# Values estimated by a neural network for real and hypothetical materials

## tetragonal Cs2HgO2 (101) deposited on cubic Cu3TaS4 (100)
ML-r2SCAN+rVV10 results
interface dipole: -1.73 eV

## tetragonal Sr4As2O (110) deposited on scheelite-type ZrGeO4 (001)
ML-r2SCAN+rVV10 results
interface dipole: -1.50 eV

## bcc W (100) deposited on trigonal CaMg2Bi2 (0001)
ML-r2SCAN+rVV10 results
interface dipole: 1.45 eV

## monoclinic V2O5 (001) deposited on hexagonal BeO (11-20)
ML-r2SCAN+rVV10 results
interface dipole: 0.46 eV

## cubic TmMg (110) deposited on TiO2 (101) [P4_2/mnm]
ML-r2SCAN+rVV10 results
interface dipole: -0.70 eV

## bcc Nb (110) deposited on cubic BaSnO3 (110), coincidence cell 2
ML-r2SCAN+rVV10 results
interface dipole: 0.38 eV

## orthorhombic Ag3Sn (001) deposited on orthorhombic SrCO3 (100), coincidence cell 2
ML-r2SCAN+rVV10 results
interface dipole: 0.65 eV

## rhombohedral HgIn (10-14) deposited on trigonal ZrSe2 (0001)
ML-r2SCAN+rVV10 results
interface dipole: -1.23 eV

## tetragonal Ni2B (101) deposited on rhombohedral Ba3Nb2O8 (0001), coincidence cell 2
ML-r2SCAN+rVV10 results
interface dipole: 3.37 eV

## cubic ZnS (110) deposited on rhombohedral YI3 (0001)
ML-r2SCAN+rVV10 results
interface dipole: 0.17 eV

## I4/mmm Tb2O2Te(103) on Fm-3m ZrO2(111)
ML-r2SCAN+rVV10 results
interface dipole: -0.25 eV

## P-3m1 MgCl2(0001) on Cmce BaSiN2(010)
ML-r2SCAN+rVV10 results
interface dipole: 0.47 eV

## Fm-3m Mg2Si(110) on R-3m Bi2Se3(0001)
ML-r2SCAN+rVV10 results
interface dipole: -0.79 eV

## fcc Ag (110) deposited on rhombohedral NaBiO3 (0001)
ML-r2SCAN+rVV10 results
interface dipole: 0.40 eV

## rock-salt NdSb (100) deposited on orthorhombic Zn2SnO4 (010) [spinel (110)]
ML-r2SCAN+rVV10 results
interface dipole: -0.38 eV

## Pm-3m KMgF3(110) on Pm-3m Rb3AuO(110)
ML-r2SCAN+rVV10 results
interface dipole: 1.18 eV

## orthorhombic InVO4 (010) deposited on trigonal BeF2 (10-10)
ML-r2SCAN+rVV10 results
interface dipole: -0.51 eV

## Fm-3m KBr(100) on P42/mnm SnO2(100), fit 3
ML-r2SCAN+rVV10 results
interface dipole: -1.74 eV

## orthorhombic PdS2 (001) deposited on cubic ScPdSb (110)
ML-r2SCAN+rVV10 results
interface dipole: 0.70 eV

## F-43m GaAs(110) on R-3m Sr3V2O8(01-12)
ML-r2SCAN+rVV10 results
interface dipole: 1.77 eV

## orthorhombic CoGe2 (201) deposited on trigonal SiO2 (10-10)
ML-r2SCAN+rVV10 results
interface dipole: -1.89 eV

## I4/m Zr5Te4(100) on Fm-3m NaBr(110)
ML-r2SCAN+rVV10 results
interface dipole: 0.60 eV

## tetragonal Sn (110) deposited on tetragonal InGaAs2 (100) [zincblende (110)]
ML-r2SCAN+rVV10 results
interface dipole: -0.03 eV

## zircon-type ZrSiO4 (110) deposited on M-YbTaO4 (010)
ML-r2SCAN+rVV10 results
interface dipole: 0.29 eV

## GaSe (0001) [P6_3/mmc] deposited on rhombohedral CrCl3 (0001)
ML-r2SCAN+rVV10 results
interface dipole: -0.02 eV

## orthorhombic BaAg2 (011) deposited on tetragonal ZnSnAs2 (110)
ML-r2SCAN+rVV10 results
interface dipole: -2.47 eV

## cubic ZrMo2 (110) deposited on orthorhombic Ca3GeO (110)
ML-r2SCAN+rVV10 results
interface dipole: 1.27 eV

## trigonal MgO2H2 (0001) deposited on 6H SiC (0001)B
ML-r2SCAN+rVV10 results
interface dipole: -4.03 eV

## R-3m Pt2Te3(0001) on Fm-3m Ba2MgWO6(110)
ML-r2SCAN+rVV10 results
interface dipole: 0.24 eV

## cubic antiperovskite Ca3PN (100) deposited on rhombohedral Ba3As2O8 (0001)
ML-r2SCAN+rVV10 results
interface dipole: 2.10 eV

## cubic SrTiO3 (100) deposited on tetragonal Cu2CdSiTe4 (001)
ML-r2SCAN+rVV10 results
interface dipole: -0.12 eV

## B2 TbMg (110) deposited on cubic SrF2 (110)
ML-r2SCAN+rVV10 results
interface dipole: 2.88 eV